Q: What does ML-hybrid DFT (HSE06) give for the (011) surface of CsRbAu2Se2 (Amm2) (from the bulk band edges)?
A: The E_vac − E_VBM is 4.6 eV.

Q: What does ML-hybrid DFT (HSE06) give for the (101) surface of YZnPO (P4/nmm) (from the bulk band edges)?
A: The E_vac − E_VBM is 4.1 eV.

Q: What does ML-r2SCAN+rVV10 give for the (210) face of Be13Cu2Te14 (P2221) (from the bulk band edges)?
A: The E_vac − E_VBM is 4.7 eV.

Task: estimate the ML-hybrid DFT (HSE06) result for the (001) face of CrF6Rb2 (I4/mmm) (from the bulk band edges).
Answer: E_vac − E_VBM 7.9 eV

Task: estimate the ML-r2SCAN+U result for the (102) face of Co6F11O (Amm2) (from the bulk band edges).
Answer: E_vac − E_VBM 6.7 eV

Q: What does ML-hybrid DFT (HSE06) give for the (110) surface of AgBr (Fm-3m) (from the bulk band edges)?
A: The E_vac − E_VBM is 6.6 eV.

Q: What does ML-hybrid DFT (HSE06) give for the (71-1) face of Ga4IrO8 (C2/m) (from the bulk band edges)?
A: The E_vac − E_VBM is 7.0 eV.

Task: estimate the ML-hybrid DFT (HSE06) result for the (111) face of O4Y2Zn (Fd-3m) (from the bulk band edges).
Answer: E_vac − E_VBM 4.9 eV

Task: estimate the ML-DFT (r2SCAN) result for the (10-12) surface of AlF3 (P-3c1) (from the bulk band edges).
Answer: E_vac − E_VBM 11.6 eV

Task: estimate the ML-r2SCAN+rVV10 result for the (10-1) face of BiBrS (P21/c) (from the bulk band edges).
Answer: E_vac − E_VBM 6.5 eV

Task: estimate the ML-DFT (r2SCAN) result for the (100) face of BeCdGe2P4 (I-4) (from the bulk band edges).
Answer: E_vac − E_VBM 5.3 eV

Task: estimate the ML-hybrid DFT (HSE06) result for the (10-11) face of Al3C3Lu (P63/mmc) (from the bulk band edges).
Answer: E_vac − E_VBM 3.9 eV

Q: What does ML-DFT (r2SCAN) give for the (01-11) surface of Tl2TiI6 (P-3m1) (from the bulk band edges)?
A: The E_vac − E_VBM is 6.2 eV.

Q: What does ML-r2SCAN+rVV10 give for the (11-20) surface of Tl6CoS4 (P63mc) (from the bulk band edges)?
A: The E_vac − E_VBM is 4.2 eV.

Task: estimate the ML-r2SCAN+rVV10 result for the (111) face of Bi3Ca6P (P21/c) (from the bulk band edges).
Answer: E_vac − E_VBM 3.4 eV

Task: estimate the ML-DFT (r2SCAN) result for the (010) face of P2Pb2S6 (P21/c) (from the bulk band edges).
Answer: E_vac − E_VBM 6.3 eV

Task: estimate the ML-DFT (r2SCAN) result for the (110) face of AlFr3P2 (Ibam) (from the bulk band edges).
Answer: E_vac − E_VBM 1.7 eV

Task: estimate the ML-DFT (r2SCAN) result for the (112) surface of RbGd2AgS4 (Cmcm) (from the bulk band edges).
Answer: E_vac − E_VBM 4.8 eV

Q: What does ML-hybrid DFT (HSE06) give for the (100) surface of ScSbS3 (P21/m) (from the bulk band edges)?
A: The E_vac − E_VBM is 5.5 eV.

Task: estimate the ML-hybrid DFT (HSE06) result for the (100) face of Ba2S4Si (P21/m) (from the bulk band edges).
Answer: E_vac − E_VBM 5.4 eV

Task: estimate the ML-hybrid DFT (HSE06) result for the (110) face of C3Cs2FrN3S3 (P21/c) (from the bulk band edges).
Answer: E_vac − E_VBM 5.9 eV

Q: What does ML-hybrid DFT (HSE06) give for the (010) face of O2SrZn (Pna21) (from the bulk band edges)?
A: The E_vac − E_VBM is 5.1 eV.

Q: What does ML-hybrid DFT (HSE06) give for the (011) face of α-O7P2Sr2 (from the bulk band edges)?
A: The E_vac − E_VBM is 6.2 eV.

Task: estimate the ML-hybrid DFT (HSE06) result for the (101) face of BBaS4Tb (I212121) (from the bulk band edges) (remark: 4f levels left out).
Answer: E_vac − E_VBM 5.6 eV